Predictions of a model fitted to DFT for known or invented materials

Y4SiSe3 (Pm-3m) was studied in ML-r2SCAN, where its rms band velocity at the Fermi level equals 7.26 ×10⁵ m/s.
Within ML-r2SCAN, Al$_{2}$ZnNi$_{4}$IrPt$_{4}$ (I$\bar{4}$m2) is found to have a crystal density of 14.0 g/cm3.
Within ML-r2SCAN and r2SCAN+rVV10, ThMg$_{9}$Ge$_{3}$Te$_{16}$ (P2$_{1}$/c) is found to have a highest polar LO phonon frequency of 282 cm⁻¹.
Ba$_{2}$TbInO$_{5}$ (Cmc2$_{1}$) was studied in ML-r2SCAN with spin–orbit coupling, where its spin splitting ΔE$_{VB}$ equals 1.54 meV.
Within ML-r2SCAN, the (010) surface plane of calcium orthogermanate (Ca$_{2}$GeO$_{4}$) (P2$_{1}$/c) is found to have a predicted surface band gap of 3.81 eV.
Pd8Si2Se (C2/m) was studied in ML-r2SCAN, where its daylight transmission at 10 nm thickness equals 27.3 %.
Within ML-r2SCAN, Ga4Mg3 (P-31m) is found to have a R at λ = 650 nm of 82.9 %.
Ba$_{7}$Mn$_{8}$Ir$_{2}$O$_{10}$F$_{23}$ (Cmmm) was studied in ML-r2SCAN+U, where its spin polarization at E$_{F}$ equals 100 %.
Within ML-r2SCAN, ZrNbSi2SbSe (P4/nmm) is found to have an equivalent Debye temperature for the first phonon frequency moment of 404 K.
Sc$_{2}$RuPtGa$_{4}$ (Amm2) was studied in ML-r2SCAN, where its rms band velocity at the Fermi level equals 4.31 ×10⁵ m/s.
Within ML-r2SCAN, CrCa$_{3}$Hf$_{2}$N$_{6}$ (C2/m) is found to have an electrical resistivity times electron mean free path (ρ·λ) for transport along the best axis of 34.7 ×10⁻¹⁶ Ω m².
Th$_{3}$Be$_{2}$N$_{3}$ (P2/m) was studied in ML-r2SCAN, where its lightness (L*) equals 71.8.
Within ML-r2SCAN+U, MnGa$_{2}$SeO$_{8}$ (Cmmm) is found to have a molecular-field ordering temperature of 21.7 K.
Rb$_{4}$Ta$_{2}$CuSb$_{8}$Ir (C2/m) was studied in ML-r2SCAN+rVV10 and r2SCAN, where its E$_{b}$ (hole polaron) equals 13.6 meV.
CsSb$_{4}$F$_{13}$ (I$\bar{4}$) was studied in ML-r2SCAN, where its electron effective mass m$_{e}$* along the c direction equals 2.47 m_e.
Within ML-r2SCAN with HSE06 band edges, Mn at the Ge position in ordered Ge$_{0.5}$Si$_{0.5}$S$_{2}$ (I$\bar{4}$) (at the allowed chemical potentials that minimize its formation energy) (remark: further charges may be stable) is found to have a formation energy E$_{f}$ of the defect with charge -1 for a Fermi level at the top of the valence band of 2.87 eV.